Machine-learning estimates for possibly hypothetical materials (not simulated directly).

Calculations on hexagonal BaNiO3(10-10) grown on monoclinic Gd3BiO3(100) with ML-r2SCAN+rVV10 with HSE06 band edges (remark: 4f levels left out) yield a conduction-band edge of BaNiO3 above that of Gd3BiO3 of -0.94 eV.
Calculations on hexagonal GaSiSr (P-6m2) with ML-r²SCAN yield an optical absorption per unit volume of a small spherical particle in water between 400 and 700 nm of 11.7 μm²/μm³.
Calculations on orthorhombic O7UY3 (Cmcm) with ML-r2SCAN+U shifted to the HSE06 gap yield a refractive index in the long-wavelength limit of 2.01.
Calculations on triclinic AgAl2Fe2InS8 (P1) (evaluated at temperature T = 300 K) with ML-r²SCAN yield a median heat-carrier speed of 2.09 km s⁻¹.
Calculations on hexagonal Ge3Hf3Ta2 (P63/mcm) with ML-r²SCAN yield a LSPR quality factor −ε′/ε″ (λ = 633 nm) of 0.00.
Calculations on tetragonal Hg2Mn15O40P2V4 (I-42m) with ML-r2SCAN+U shifted to the HSE06 gap yield a direct-transition absorption coefficient α(589 nm) of 0.3 per μm.
With ML-r²SCAN, we obtain for triclinic BaO6Ra2Sb (P1) a magnetic moment of 0.082 μB/atom.
Calculations on melt-quenched amorphous Si3C7 (2.315 g/cc) with ML-r2SCAN with HSE06's shift (remark: a learned potential made the glass; this method failed a lab check) yield a n(633 nm) of 2.93.